Wherever a method is named below, the value is a machine-learned estimate of what it would give, not a calculation or measurement. Some random noise has been added.

For the pair stabilization energy (energy saved by combining two neutral defects into a neutral complex) for Sn on a host lattice site as a nearest neighbour of the O interstitial in Si (Fd-3m), the ML-estimated HSE06 value is 0.4 eV.
For reference, the ML-estimated HSE06 binding energy (neutral pair relative to its separate neutral parts, positive if bound) for a defect pair in cubic BN with a single Ag interstitial next to the Se_N substitutional defect is 1.02 eV.
The entry for Cu at an interstitial site and the Pd interstitial in adjacent positions in the Ge (Fd-3m) lattice records the ML-estimated HSE06 neutral complex binding energy as about 0.9 eV.
Using ML-estimated HSE06, we find that the pairwise binding energy for Hf substituting for Si directly beside Au at a site normally held by Si in SiGe (F-43m) (remark: all defects neutral) is about 0.7 eV.
The neutral-pair binding energy obtained with ML-estimated HSE06 for a defect pair in tetragonal SrTiO3 with the N-on-O substitution next to Na at an interstitial site is 2.51 eV.
For reference, the ML-estimated HSE06 defect-defect binding energy for one Cu atom in an interstitial position directly beside interstitial Au in SiGe, ordered as zinc blende (the real alloy is random) (remark: all defects neutral) is about 1.04 eV.
In the case of the 1NN complex of the C_Te substitutional defect with As occupying one Zn site in ZnTe, the pairing energy (isolated neutral defects minus neutral pair, positive if bound) from ML-estimated HSE06 is about 2.53 eV.
Method: ML-estimated HSE06; property: neutral-pair binding energy (positive when the pair is more stable than its separate neutral parts); structure: Na substituting for Ge and the Li_i defect side by side in SiGe; value: about 2.09 eV.
In the case of a layer of Na(110) on a substrate of SnO(001) (litharge structure) with 1/3 ML of N sandwiched between them (remark: not checked against measurements), the work of adhesion (energy per area to part the interface into relaxed surfaces, leaving the impurity where the energy is lower) from ML-estimated r2SCAN is 0.69 J/m².
For a defect pair in Ge with a single Zr interstitial next to substitutional Sb on the Ge site, the neutral complex binding energy expected from ML-estimated HSE06 is about 0.2 eV.
The pairing energy (isolated neutral defects minus neutral pair, positive if bound) for Cd occupying one Al site next to one S atom in an interstitial position in Al2O3 (R-3c), according to ML-estimated HSE06, is 1.90 eV.
Evaluating the association energy (energy released on pairing, with all species neutral) for the Ti_W substitutional defect as a nearest neighbour of interstitial Ta in bulk 2H-WS2 with ML-estimated HSE06 gives 1.20 eV.
